Values estimated by a neural network for materials that may not exist (not simulated directly).

Calculations on Fe incorporated on the Ge sublattice (Fe_Ge) in ordered Ge₀.₅Si₀.₅O₂ (space group P3₁21) with an ML model of the study of a defect (r²SCAN, against HSE06's band edges, with one trapped carrier's self-interaction removed) (remark: further charges may be stable) yield a defect's formation energy in mid-gap, under the growth that favours it of 1.3 eV.

Calculations on Ti₆Ge₂ON (space group P2₁/c) with ML-r²SCAN+rVV10 yield an estimated band gap of 0.0 eV.

With an ML model of a dielectric-dependent hybrid+SOC, we obtain for SrHf0.25Sn0.75O3/BaHf0.75Sn0.25O3 on SrZrO3(001) (remark: this method failed a lab check) a hole barrier from the first layer into the second of -0.1 eV.

With ML-DFT-r2SCAN, we obtain for the (130) surface of TaV4Co4 (space group I4/m) a work function of 4.2 eV.